Machine-learning estimates, not calculations

According to surrogate HSE06, Ge on Ga's site next to interstitial Ga in beta-Ga2O3 (space group C2/m) has a binding energy (positive if they attract) (between neutral defects) of 0.22 eV. At the ML-estimated HSE06 level, the C_As-Ge_In complex in In0.5Ga0.5As, with In and Ga in alternate (001) planes (the real alloy is mostly random) shows a fixed-charge binding energy (q = 0) of 0.26 eV. According to ML-predicted HSE06, the nearest-neighbour pair of Zn on the Al sublattice and the P_O substitutional defect in α-Al2O3 has a reaction energy gain for P_O(-1) + Zn_Al(-1) → P_O–Zn_Al(-2) of -0.22 eV. According to ML-estimated HSE06, the nearest-neighbour pair of an interstitial Na atom and an interstitial C atom in monoclinic HfO2 has a charge-conserving binding energy for C_i(+2) + Na_i(+1) → C_i–Na_i(+3) of -0.08 eV.